| Crystal | Theory | Remark | Electron Schottky barrier [eV] |
|---|---|---|---|
| Nb3In–ZnO(0001) interface | ML-r2SCAN with HSE06 band edges | this method failed a lab check | -0.6 |
| YRh5–c-BN(110) interface | ML-r2SCAN with HSE06 band edges | this method failed a lab check | 2.8 |
| Cu2Sb–BAs(001) interface | ML-r2SCAN with HSE06 band edges | this method failed a lab check | 1.3 |
| LaPd5–F-terminated diamond(111) interface | ML-r2SCAN with HSE06 band edges | this method failed a lab check | 0.4 |
| Sn–4H-SiC(0001) interface | ML-r2SCAN with HSE06 band edges | this method failed a lab check | 1.2 |
| ScCu2Ga on CdS(000-1) | ML-r2SCAN with HSE06 band edges | this method failed a lab check | 0.1 |
| Au3Cu–α-Ga2O3(11-20) interface | ML-r2SCAN with HSE06 band edges | this method failed a lab check | 1.2 |
| LaB6–GaP(001) interface | ML-r2SCAN with HSE06 band edges | this method failed a lab check | 1.0 |
| PdCoO2–4H-SiC(000-1) interface | ML-r2SCAN with HSE06 band edges | this method failed a lab check | 1.8 |
| ErZn12–InAlAs2(001) interface | ML-r2SCAN with HSE06 band edges | this method failed a lab check; 4f levels left out | 0.4 |
| SrVO3–Ge(111) interface | ML-r2SCAN with HSE06 band edges | this method failed a lab check | 0.4 |
| Ta3Au on AlGaN2(10-10) | ML-r2SCAN with HSE06 band edges | this method failed a lab check | 1.6 |
| Ru–O-terminated diamond(001) interface | ML-r2SCAN with HSE06 band edges | this method failed a lab check | 3.3 |
| ZrAl3 on β-Ga2O3(-201) | ML-r2SCAN with HSE06 band edges | this method failed a lab check | -0.3 |
| AuIn2–Si(110) interface, with Sb segregation | ML-r2SCAN with HSE06 band edges | this method failed a lab check | 0.5 |
| PtIn2–Si(001) interface | ML-r2SCAN with HSE06 band edges | this method failed a lab check | 0.7 |
| CoSi–ZnO(0001) interface | ML-r2SCAN with HSE06 band edges | this method failed a lab check | -0.7 |
| Y5Ge3–AlGaN2(0001) interface | ML-r2SCAN with HSE06 band edges | this method failed a lab check | 0.8 |
| PdSn–diamond(001) interface | ML-r2SCAN with HSE06 band edges | this method failed a lab check | 4.5 |
| LuB2–AlSb(001) interface | ML-r2SCAN with HSE06 band edges | this method failed a lab check | 0.9 |
| ScGa2 on Si(110), with segregated Sb | ML-r2SCAN with HSE06 band edges | this method failed a lab check | 0.2 |
| SrSi–CdSe(0001) interface | ML-r2SCAN with HSE06 band edges | this method failed a lab check | -0.6 |
| ScSn2 on BeTe(110) | ML-r2SCAN with HSE06 band edges | this method failed a lab check | 1.6 |
| W2B–Ge(001) interface | ML-r2SCAN with HSE06 band edges | this method failed a lab check | 0.6 |